Estimated by a model fitted to DFT

Crystal, Method, Remark, Ideal work of separation [J m-2]
monoclinic titanium monoxide (201) on a cubic gallium antimonide (110) substrate, ML-predicted r2SCAN+rVV10, this method failed a lab check: work of separation, 1.4